# Machine-learning estimates for real and hypothetical materials

Crystal	Symmetry	Theory	Phonon contribution to the Helmholtz free energy (T = 50 K) [meV/atom]
Cu2(AsO3)(OH)	P21	ML-DFT (r2SCAN)	95.9